Neural-network predictions for known or invented materials (not first-principles results):

[ML-HSE06 + spin-orbit coupling] interface of InAs with Ga0.3125Al0.6875As, pseudomorphic on InP(001) (remark: this method failed a lab check): hole barrier from the first layer into the second = 0.35 eV
[ML-r2SCAN] CaB2C16 [No. 12]: formation energy = -0.09 eV per atom
[ML-r2SCAN] SiGaAl2 [No. 139]: plasma frequency = 9.25 eV
[ML-r2SCAN] CaTa7C4N4 [R3m], (01-12) surface: adsorption energy of Cl by r2SCAN = -2.38 eV
[ML-HSE06] Y4(Te4O10)(SO4)4 [P-1]: estimated band gap = 5.30 eV
[ML-r2SCAN] BaAl2O4 [No. 4]: bulk modulus = 83 GPa
[ML-r2SCAN with HSE06 band edges] Mo8P5/H-terminated diamond(100) (remark: this method failed a lab check): electron barrier = 4.91 eV
[ML-r2SCAN] ScPt4Si2 [P4/nmm], (114) surface: work function = 4.79 eV
[ML-HSE06] Sr2NI [No. 166], (10-11) surface plane, from the bulk band edges: ionization potential = 4.53 eV
[ML-r2SCAN+rVV10] Cmcm TiSi2(001) on R-3 NaBiO3(0001) (remark: this method failed a lab check): work of separation = 4.05 J/m²
[ML-r2SCAN] Ta11GaSi24 [No. 5], (11-2) surface plane: surface energy = 2.05 J/m²
[ML-r2SCAN+rVV10] Sr6LaZn6P9 [Cmc21]: mean electron effective mass = 0.44 electron masses
[ML-r2SCAN] HfZr2SnP4Se15 [Imm2]: electronic permittivity by r2SCAN = 7.44
[ML-r2SCAN+rVV10] Bi2GeTe4(0001) (R-3m)/BaMoO4(001) (I4_1/a) junction (remark: this method failed a lab check): work of separation = 0.30 J/m²
[ML-r2SCAN] AcLaCu2W4O16 [No. 13]: static dielectric constant = 18.5
[ML-r2SCAN] FeCu3Ge6 [No. 20], (010) surface plane: work function = 4.59 eV
[ML-r2SCAN] Sc6PtIr5 [No. 65]: bulk modulus = 176 GPa
[ML-r2SCAN+rVV10] Fm-3m Al(111) on Pnma LaScO3(001) (remark: this method failed a lab check): work of separation = 1.40 J/m²
[ML-r2SCAN+rVV10] P63/mmc WS2(0001) on I41/amd ZrSiO4(100) (remark: this method failed a lab check): work of separation = 0.33 J/m²
[ML-r2SCAN with HSE06 band edges] Zr3Ga2 on GaP(110) (remark: this method failed a lab check): electron barrier = 1.09 eV
[ML-r2SCAN] SnP3 on ZnO(0001): interface energy = 0.76 J/m²
[ML-r2SCAN] AlWHf4 [No. 12], neutral hafnium-site vacancy (VHf), at the Hf-rich extreme: formation energy = 2.85 eV
[ML-r2SCAN] RbZn6ScTe8 [No. 164]: electronic permittivity by r2SCAN = 7.44
[ML-r2SCAN] CsTlPtF6 [No. 149]: mean electron effective mass = 5.5 electron masses